Estimates, from a fitted model

# ML-estimated bandgap [eV]; ML-estimated elastic modulus [GPa]; ML-estimated mean atomic volume [Å³]; ML-estimated formation enthalpy [eV/atom]; ML-estimated thermal conductivity [W m⁻¹ K⁻¹]
Dy₃GaNiSe₇: 1.3, 79, 23, -1.49, 0.95
Ce₂I₂O₁₇Te₇: 2.9, 59, 17.8, -1.68, 1.25
Cs₂WSe₀.₀₂S₃.₉₈: 2.5, 15.6, 33, -1.12, 0.85
Sb₀.₈Bi₀.₂OI: 1.9, 38.9, 25, -0.95, 0.98
CsTa3NiO9: 3.3, 170, 14.1, -2.75, 2.06
RuSi₀.₁Ge₀.₉: 0.22, 223, 14.1, -0.38, 4.80
Ga₂Se₀.₈₁Te₂.₁₉: 1.2, 48.1, 30, -0.60, 1.68
Ni₂O₆TaV: 1.8, 209, 10.2, -2.24, 3.97
NaAl₀.₈Ga₀.₂Te₂: 2.0, 29.3, 29, -0.82, 0.78
YFe0.57As0.43O3: 2.0, 154, 12.3, -2.78, 2.75
Nd4S3O4: 2.6, 109, 18.6, -3.13, 3.34
AgC₆N₇PdRb₂: 4.2, 18.1, 19.9, 0.07, 1.28
B₆Gd₂K₉Nd₃O₂₁: 5.1, 76, 15.1, -2.88, 1.56
ClCsO₄Pb₄: 2.9, 28.7, 24, -1.32, 0.85
Sn₀.₂₆Ca₀.₇₄O: 3.2, 132, 15.0, -2.80, 3.43
BiOCl₀.₇₁I₀.₂₉: 2.2, 61, 21, -1.24, 0.90